Surrogate-model predictions

We ran ML-HSE06 on Au on the C sublattice and the S_C substitutional defect on neighbouring sites in 4H-SiC (remark: shallow levels aren't counted) and found that its energy of the +3/+2 transition below the conduction band bottom is 3 eV.

We ran ML-estimated HSE06 on substitutional sodium on the hafnium sublattice paired with a Sr_Hf substitution in polar orthorhombic HfO2 [Pca21] (remark: shallow levels aren't counted) and found that its -3/-5 level below the conduction band minimum is 3.86 eV.